Estimates for ideal, clean interfaces

compound & theory & remark & work of separation [J/m²] \\
\hline
hexagonal Ti$_3$Al(10$\bar{1}$0) on top of cubic NaCl(100) & ML-predicted r2SCAN+rVV10 & this method failed a lab check: work of separation & 0.46 \\
orthorhombic Ru$_4$Si$_3$(001) on top of trigonal Rb$_2$PtC$_2$(10$\bar{1}$0) & ML-predicted r2SCAN+rVV10 & this method failed a lab check: work of separation & 0.57 \\
cubic BaMoO$_3$(110) on top of rhombohedral RbLuS$_2$(0001) & ML-predicted r2SCAN+rVV10 & this method failed a lab check: work of separation & 0.26 \\
cubic PdGa(111) on top of cubic Co(110) & ML-predicted r2SCAN+rVV10 & - & 3.39 \\
Pm-3m ScPt(111) on Pm-3m CsCl(110) & ML-predicted r2SCAN+rVV10 & this method failed a lab check: work of separation & 0.71 \\
cubic Mo$_3$Ga(100) on top of cubic Ir(100) & ML-predicted r2SCAN+rVV10 & - & 5.38 \\
P4/nmm HfSiS(001) on C2/m Al2O3(100) & ML-predicted r2SCAN+rVV10 & this method failed a lab check: work of separation & 0.37 \\
cubic HgF$_2$(110) on top of orthorhombic KAuO$_2$(010) & ML-predicted r2SCAN+rVV10 & - & 0.69 \\
cubic ErSb(100) on top of orthorhombic WTe$_2$(001) & ML-predicted r2SCAN+rVV10 & - & 0.4 \\
hexagonal WS$_2$(0001) on top of orthorhombic SrTa$_2$O$_6$(100) & ML-predicted r2SCAN+rVV10 & - & 0.34 \\
cubic InP(110) on top of monoclinic As$_2$Se$_3$(010) & ML-predicted r2SCAN+rVV10 & - & 0.39 \\
orthorhombic Fe$_3$Al$_2$Si$_4$(010) on top of cubic MgAg(100) & ML-predicted r2SCAN+rVV10 & - & 2.37 \\